A fitted model's guesses for materials that may not exist (not calculations):

| crystal | space group | method | phonon-limited resistivity at 300 K [μΩ cm] |
|---|---|---|---|
| YHfZr2Mn8 | R3m | ML-PBEsol | 101 |